compound	symmetry	case	functional	remark	result
YGa$_6$ on AlGaN$_2$ (10$\bar{1}$0)	-	-	ML-r2SCAN with HSE06 band edges	this method failed a lab check	n-type barrier height 1.69 eV
MgCN$_2$ (01$\bar{1}$2) covered by NbB (010)	-	-	ML-r2SCAN+rVV10 with HSE06 band edges	this method failed a lab check	n-type barrier height 1.54 eV
triclinic Mg$_{23}$ON$_{15}$H	P1, no. 1	-	ML-DFT-r2SCAN	-	predicted band gap E$_g$ 1.80 eV
amorphous Si–La–Al–O (15.2 at.% Si, 11.5 at.% La, 10.4 at.% Al and 63 at.% O)	-	-	ML-DFT-r2SCAN	a learned potential made the glass	formation energy per atom (ΔE$_f$) -3.26 eV per atom
rhombohedral ScInTeSe	R3m, no. 160	(10$\bar{1}$4) surface	ML-DFT-r2SCAN	-	γ$_{surf}$ 0.25 J/m²
a-Ho$_2$Ba$_2$O$_5$/Ge heterojunction	-	-	ML-r2SCAN with hybrid band edges	a learned potential made the glass; this method failed a lab check; 4f levels left out	ΔE$_c$ (Ho$_2$Ba$_2$O$_5$ relative to Ge) 2.14 eV
MgIn2GeN4	Pc	-	ML-DFT-r2SCAN	-	predicted band gap E$_g$ 1.39 eV
In3Cu on amorphous Al2O3 with 4.5 O/nm² between them	-	-	ML-DFT-r2SCAN	a learned potential made the glass	work of separation with slabs frozen at the interface geometry 2.21 J/m²
orthorhombic Li$_8$SbAsSe	Cmm2, no. 35	-	ML-DFT-r2SCAN	-	m$_e$* 0.37 m₀
MgZn2Se3	Imm2	-	ML-DFT-HSE06	-	predicted band gap E$_g$ 2.77 eV
trigonal Zn$_2$(PO$_4$)(P$_2$O$_7$)	P$\bar{3}$, no. 147	-	ML-r2SCAN+U	-	bulk modulus K 60 GPa
orthorhombic Ca$_6$HfSc$_3$VAs$_7$	Cmmm, no. 65	-	ML-r2SCAN+rVV10	-	bulk modulus K 60 GPa